Task: estimate the ML-r2SCAN result for orthorhombic Ti-Ni-Rh compound Ti4Ni3Rh (Pmm2).
Answer: reflectance at 633 nm 54 %

Q: What does ML-r²SCAN+U give for orthorhombic Ti3P4O14 (Pca21)?
A: The magnetic moment per atom is 0.12 μB/atom.